Estimated by a model fitted to DFT

We ran ML-predicted r²SCAN+rVV10 on Pb₂ZrTiO₆(100) [perovskite (110)]/BeTe(100) and found that its work of separation per unit area is 2.03 J/m^2.
We ran ML-predicted r²SCAN+rVV10 on MgPd(111)/PtSn₂(111) and found that its work of separation per unit area is 2.51 J/m^2.
When P-6m2 MoC(10-10) on Cmcm ScGe2(021) is calculated with ML-predicted r²SCAN+rVV10, the work of separation per unit area is 2.78 J/m^2.
We ran ML-predicted r²SCAN+rVV10 on P213 PtAl(111) on C2/m CuAl(001) and found that its work of separation per unit area is 3.52 J/m^2.
We ran ML-predicted r²SCAN+rVV10 on Pd₄Se(110)/Ti₆Ge₅(010) and found that its work of separation per unit area is 4.09 J/m^2.
When monoclinic HfZrO₄(102) [ferroelectric hafnia (210)]/K₃P(101̄0) is calculated with ML-predicted r²SCAN+rVV10, the work of separation per unit area is 1.03 J/m^2.
We ran ML-predicted r²SCAN+rVV10 on VIr₃(111)/Ti₂GaC(0001) and found that its work of separation per unit area is 5.75 J/m^2.
When a Na(110) coating on ZnF₂(110) is calculated with ML-predicted r²SCAN+rVV10 (remark: this method failed a lab check: a work of adhesion's change between two substrates), the interface separation energy is 1.5 J/m^2.
We ran ML-predicted r²SCAN+rVV10 on Sc₂Si₂O₇(010)/Zr₃GeO₈(101) and found that its work of separation per unit area is 1.89 J/m^2.
We ran ML-predicted r²SCAN+rVV10 on Pm-3m TiTc(111) on Im-3m K(111) and found that its work of separation per unit area is 1.21 J/m^2.
We ran ML-predicted r²SCAN+rVV10 on LaBO₃(101)/monoclinic BiVO₄(010) and found that its work of separation per unit area is 1.01 J/m^2.
We ran ML-predicted r²SCAN+rVV10 on FeNi₃(110)/In(101) and found that its work of separation per unit area is 2.86 J/m^2.
When Pnma SrIn2O4(001) on R-3m AgInO2(01-12) is calculated with ML-predicted r²SCAN+rVV10, the work of separation per unit area is 1.28 J/m^2.
When Li(110)/Zr₅Si₃(101̄0) is calculated with ML-predicted r²SCAN+rVV10, the work of separation per unit area is 1.99 J/m^2.
When Pm-3m PrHg(100) on Fm-3m CaO(100) is calculated with ML-predicted r²SCAN+rVV10 (remark: this method failed a lab check: work of separation), the work of separation per unit area is 0.92 J/m^2.
When a Ca(111) coating on VB(101) is calculated with ML-predicted r²SCAN+rVV10 (remark: this method has passed no lab check, and failed one on pairs that react), the interface separation energy is 2.39 J/m^2.